Neural-network predictions for possibly hypothetical materials.

* magnesium silicon nitride [Pna21], substitutional arsenic on the silicon site, in the growth that favours it most: ML-r²SCAN with HSE06 band edges (remark: further charges may be stable) formation energy with the Fermi level at midgap 2.63 eV
* Ga2In3AlTe3Se6 [Pbca], temperature: 300: ML-r²SCAN isotope-pure κph at T = 300 K, averaged over directions (BTE, r2SCAN) 1.38 W/mK
* W(110)/Sc-terminated ScB2(11−21) interface: ML-r²SCAN+rVV10 (remark: this method failed a lab check) W_sep 3.15 J/m²
* CoAu5Zn6 [C2/m], (201) surface: ML-r²SCAN surface energy σ 1.03 J/m²
* Si11As4 [F-43m], vacancy on the arsenic sublattice: ML-DD-RSH-CAM (remark: further charges may be stable) trap level Et − Ev (0/+) 0.35 eV
* Cs2CuUCl6 [Fm-3m]: ML-G0W0 from HSE06 with spin-orbit coupling estimated band gap Eg 3.69 eV
* Pt7ReTh2H8 [P1]: ML-r²SCAN G 42.0 GPa
* Pb(001)/MgGa2O4(001) interface: ML-r²SCAN+rVV10 (remark: this method failed a lab check) W_sep 0.42 J/m²